Estimates, from a fitted model

Columns: ML-estimated forbidden gap [eV]; ML-estimated Debye temperature [K]; ML-estimated room-temperature thermal conductivity [W/(m K)]; ML-estimated volume per atom [Å³/atom]
V0.0101Ti1.0048S2: 0.75, 330, 5.6, 19.13
Ni0.85Mg0.15CO3: 4.24, 620, 5.8, 9.24
Cs3Sb1.99Bi0.01I9: 1.99, 110, 0.284, 46.2
Ca3MgO7 (space group #63): 4.78, 560, 3.46, 11.96
NiSb2N4: 1.56, 300, 7.6, 14.78
InSe3: 1.42, 160, 1.02, 27.2
K0.5Cs0.5Cl: 8.18, 180, 1.38, 34.9
Mg0.9Ca0.1S: 4.86, 500, 4.00, 18.26